crystal; theory; remark; static dielectric constant
non-crystalline Hf0.48Si0.35Zr0.17O2; ML-r²SCAN; a learned potential made the glass; 13